Surrogate-model predictions for known or invented materials (not simulated directly).

ML-HSE06 hybrid DFT run on amorphous Si–Sc–La–O (23.3 at.% Si, 7.8 at.% Sc, 4.2 at.% La and 64.7 at.% O) (remark: a learned potential made the glass) finished: estimated band gap including tail states = 5.74 eV
ML-HSE06 hybrid DFT run on amorphous GeSe (atomic ratio Ge:Se = 8:92) (remark: a learned potential made the glass) finished: estimated Eg excluding tail states = 2.28 eV
ML-HSE06 hybrid DFT run on amorphous Si–Al–O–N (28.1 at.% Si, 10.9 at.% Al, 37.8 at.% O and 23.2 at.% N) (remark: a learned potential made the glass) finished: estimated band gap including tail states = 4.62 eV
ML-HSE06 hybrid DFT run on amorphous GaGeSiTeSe (atomic ratio Ga:Ge:Si:Te:Se = 4:42:2:20:32) (remark: a learned potential made the glass) finished: estimated Eg excluding tail states = 1.60 eV
ML-HSE06 hybrid DFT run on amorphous GeSbS (atomic ratio Ge:Sb:S = 8:40:52) (remark: a learned potential made the glass) finished: estimated Eg excluding tail states = 2.05 eV
ML-HSE06 hybrid DFT run on amorphous Ga37Si16Se47 (remark: a learned potential made the glass) finished: estimated Eg excluding tail states = 2.34 eV
ML-HSE06 hybrid DFT run on amorphous Si–Mg–O–N (30.5 at.% Si, 8.6 at.% Mg, 43.2 at.% O and 17.6 at.% N) (remark: a learned potential made the glass) finished: estimated band gap including tail states = 4.50 eV
ML-r2SCAN meta-GGA run on amorphous Y–Si–Mg–O (17.2 at.% Y, 13.3 at.% Si, 8.6 at.% Mg and 60.9 at.% O) (remark: a learned potential made the glass) finished: estimated band gap including tail states = 4.43 eV
ML-r2SCAN+D3 run on amorphous GeSbTe (atomic ratio Ge:Sb:Te = 13:34:53) (remark: a learned potential made the glass) finished: estimated Eg excluding tail states = 0.94 eV
ML-HSE06 hybrid DFT run on amorphous SiAsTeSe (atomic ratio Si:As:Te:Se = 16:26:8:50) (remark: a learned potential made the glass) finished: estimated Eg excluding tail states = 2.29 eV
ML-r2SCAN meta-GGA run on amorphous Mg–Ga–O–N (31 at.% Mg, 18.2 at.% Ga, 35.5 at.% O and 15.2 at.% N) (remark: a learned potential made the glass) finished: estimated band gap including tail states = 2.34 eV
ML-HSE06 hybrid DFT run on amorphous Sc–Ga–O–N (32.4 at.% Sc, 12 at.% Ga, 33.3 at.% O and 22.2 at.% N) (remark: a learned potential made the glass) finished: estimated band gap including tail states = 3.50 eV
ML-r2SCAN+D3 run on amorphous Sb20As7Se73 (remark: a learned potential made the glass) finished: estimated Eg excluding tail states = 1.12 eV
ML-HSE06 hybrid DFT run on amorphous Si–Al–Ta–O–N (16.3 at.% Si, 14.1 at.% Al, 5.8 at.% Ta, 54.9 at.% O and 8.9 at.% N) (remark: a learned potential made the glass) finished: estimated band gap including tail states = 4.15 eV
ML-r2SCAN+D3 run on amorphous GeAsSe (atomic ratio Ge:As:Se = 29:16:55) (remark: a learned potential made the glass) finished: estimated Eg excluding tail states = 1.57 eV
ML-HSE06 hybrid DFT run on amorphous GeAsSbTeSe (atomic ratio Ge:As:Sb:Te:Se = 23:8:24:35:10) (remark: a learned potential made the glass) finished: estimated Eg excluding tail states = 1.30 eV